crystal, symmetry, theory, electrical resistivity at 300 K [μΩ-cm]
Y3MgO, Pm-3m, ML-r2SCAN meta-GGA, 29.9
SrCa, Pm-3m, ML-PBEsol with spin–orbit coupling, 17.2
Li2PdSn6, #162, ML-r2SCAN meta-GGA, 33.5
Ti8Ni3AuC6, #107, ML-r2SCAN meta-GGA, 39.7
InGa2Ge3, #156, ML-r2SCAN meta-GGA, 35.3
Hf5Mn12Co8Sb24Au16, #166, ML-GGA-PBEsol, 74
PuTcB2, #62, ML-r2SCAN meta-GGA, 117
YSc5Mg6, #71, ML-r2SCAN meta-GGA, 37.7
MgAu2Ga, #194, ML-r2SCAN meta-GGA, 8.5
CuMo2O2, #166, ML-GGA-PBEsol, 34.9
Dy3IrRu2I2, #67, ML-r2SCAN meta-GGA, 88
Zr6PtSn2, #189, ML-r2SCAN meta-GGA, 48
ScCo2B2C, #139, ML-GGA-PBEsol, 28.0
Zr4ONi3, #166, ML-r2SCAN meta-GGA, 121
VCoP, #62, ML-r2SCAN meta-GGA, 106
K8TaMo7O24, #123, ML-r2SCAN meta-GGA, 15.0
Ca2La3Te6, #12, ML-r2SCAN meta-GGA, 57
WSb2, C2/m, ML-PBEsol with spin–orbit coupling, 74
MoBe, #141, ML-r2SCAN meta-GGA, 20.4
AlPd2O4, #88, ML-r2SCAN meta-GGA, 22.4
Ni2Pd6Pt3Au10, #176, ML-r2SCAN meta-GGA, 11.0
ThZr3MnNb3, #63, ML-PBEsol with spin–orbit coupling, 97
Nb2O2Mg, #127, ML-GGA-PBEsol, 40.3
Zn3Au, #221, ML-PBEsol with spin–orbit coupling, 7.3
Y2Rh6SiB, #146, ML-r2SCAN meta-GGA, 44.9
LaPt2B2C, I4/mmm, ML-r2SCAN meta-GGA, 31.5
ordered ZrGe0.25Sn0.75, #11, ML-r2SCAN meta-GGA, 36.2
ZnRuO4, Cmmm, ML-r2SCAN meta-GGA, 77
TiPt5As, #123, ML-PBEsol with spin–orbit coupling, 47
Au2Zn3, P4/n, ML-r2SCAN meta-GGA, 11.1
Ac2Ag3Ga5, #99, ML-r2SCAN meta-GGA, 28.2
NbNiAs, #62, ML-r2SCAN meta-GGA, 35.1